Output of a DFT surrogate for possibly hypothetical materials (not simulated directly).

We ran ML-r²SCAN+U on VW7(P2O7)8 [P-1] and found that its estimated band gap is 1.2 eV.
We ran ML-HSE on Ru2Zn2B [Cmcm] and found that its estimated band gap is 0.0 eV.